Surrogate-model predictions

| compound | theory | remark | work of separation [J/m²] |
|---|---|---|---|
| cubic ZrW2(110) grown on cubic Cu3Au(110) | surrogate r2SCAN+rVV10 | - | 4.61 |
| orthorhombic IrGe(001) grown on monoclinic molybdenum dioxide (10-1) | surrogate r2SCAN+rVV10 | - | 1.07 |
| monoclinic tantalum triselenide (001) grown on orthorhombic tungsten ditelluride (001) | surrogate r2SCAN+rVV10 | - | 0.3 |
| Pnnm CuSe2(010) on R-3m SrSn2As2(0001) | surrogate r2SCAN+rVV10 | - | 0.4 |
| cubic potassium hydride (100) grown on cubic potassium telluride (110) | surrogate r2SCAN+rVV10 | - | 0.26 |
| orthorhombic Cr3C(001) grown on cubic LaRu2(111) | surrogate r2SCAN+rVV10 | - | 3.33 |
| orthorhombic iridium monosilicide (101) grown on tetragonal BaAl2Te4(100) | surrogate r2SCAN+rVV10 | this method failed a lab check: work of separation | 0.69 |
| P-62m TaN(10-10) on Fm-3m ScSe(100) | surrogate r2SCAN+rVV10 | - | 2.73 |
| I41/a BaWO4(001) on R-3m NaYS2(10-14) | surrogate r2SCAN+rVV10 | - | 0.89 |
| hexagonal tantalum diboride (10-11) grown on cubic copper(I) iodide (110) | surrogate r2SCAN+rVV10 | this method failed a lab check: work of separation | 0.98 |
| cubic silver(111) grown on rhombohedral calcium hexafluoroplatinate (01-12) | surrogate r2SCAN+rVV10 | this method failed a lab check: work of separation | 0.76 |
| monoclinic Cu2SiS3(010) grown on cubic rubidium hexachloroplumbate (110) | surrogate r2SCAN+rVV10 | - | 0.48 |
| Cmcm TaB(001) on Pm-3n V3Si(100) | surrogate r2SCAN+rVV10 | - | 4.39 |
| I4/mcm Hf2Ge(112) on I4/mmm TiAl3(101) | surrogate r2SCAN+rVV10 | - | 3.39 |
| hexagonal neodymium(0001) grown on trigonal actinium oxide (0001) | surrogate r2SCAN+rVV10 | this method failed a lab check: work of separation | 1.29 |
| cubic silicon(110) grown on tetragonal silver gallium telluride (101) | surrogate r2SCAN+rVV10 | - | 1.39 |
| trigonal MgBe2N2(0001) grown on cubic potassium sulfide (110) | surrogate r2SCAN+rVV10 | - | 0.41 |
| I41/amd Mo2N(101) on Fm-3m KI(100) | surrogate r2SCAN+rVV10 | this method failed a lab check: work of separation | 0.49 |
| I4/mcm CsN3(110) on P-3m1 SnSe2(0001) | surrogate r2SCAN+rVV10 | - | 0.15 |
| cubic TiTc(110) grown on hexagonal iron monostannide (20-21) | surrogate r2SCAN+rVV10 | - | 3.67 |
| cubic PdCu3(110) grown on rhombohedral cesium dichloroiodide (10-11) | surrogate r2SCAN+rVV10 | this method failed a lab check: work of separation | 1.62 |
| hexagonal zirconium(10-10) grown on trigonal silica(10-10) | surrogate r2SCAN+rVV10 | this method failed a lab check: work of separation | 3.53 |
| orthorhombic YGe(001) grown on orthorhombic indium monosulfide (010) | surrogate r2SCAN+rVV10 | this method failed a lab check: work of separation | 1.54 |
| cubic ruthenium ditelluride (100) grown on tetragonal lanthanum oxychloride (001) | surrogate r2SCAN+rVV10 | - | 0.23 |